Surrogate-model predictions

{"formula": "4H-SiC", "case": "boron on the carbon site next to an extra, interstitial nickel atom", "xc": "ML-HSE06", "binding energy associated with B_C(-1) + Ni_i(0) → B_C–Ni_i(-1) [eV]": 0.47}
{"formula": "wurtzite AlN", "sg": "P63mc", "case": "Se on N's site next to Sn on Al's site", "xc": "ML-estimated HSE06", "neutral-state association energy [eV]": 2.16}
{"formula": "BeO", "sg": "P63mc", "case": "tellurium migration by the vacancy mechanism, wurtzite, on O's site, paired with a vacancy of O, charge +2", "xc": "ML-predicted HSE06", "diffusion barrier [eV]": 3.96}
{"formula": "tetragonal ZrO2", "case": "0 state of Ta_i", "xc": "ML-r2SCAN", "migration energy [eV]": 1.78}
{"formula": "Si", "case": "As substituting Si and migrating via a Si vacancy in charge state -2, diamond-cubic", "xc": "ML-HSE06", "rate-limiting migration barrier [eV]": 1.24}
{"formula": "crystalline InGaZnO4, with Ga and Zn ordered in rows", "case": "one Sb atom in place of a host Zn atom in the first coordination shell of an interstitial H atom", "xc": "estimated HSE06", "binding energy (positive if they attract) (Sb_Zn(+3) + H_i(+1) → Sb_Zn–H_i(+4)) [eV]": -0.98}
{"formula": "sapphire (Al2O3)", "case": "Co interstitial paired with Si on the Al sublattice at nearest-neighbour distance", "xc": "ML-HSE06", "charge-neutral pair binding energy [eV]": 2.35}
{"formula": "Ga2O3", "sg": "C2/m", "case": "migration of interstitial cadmium, β-phase, charge +2", "xc": "ML-predicted r2SCAN", "hopping barrier for long-range diffusion [eV]": 0.58}